Estimated by a model fitted to DFT

{"formula": "baddeleyite-type hafnium(IV) oxide", "case": "defect pair of an arsenic dopant on an oxygen site and a hydrogen interstitial (As_O–H_i)", "xc": "ML-estimated DFT-HSE06", "pair binding energy for As_O′ + H_i′ -> (As_O-H_i)′′ (energy released on pairing) [eV]": 0.15}